Ga(SeO4)2 [P1] by ML-r2SCAN+U -> speed of longitudinal sound waves 3.92 km s⁻¹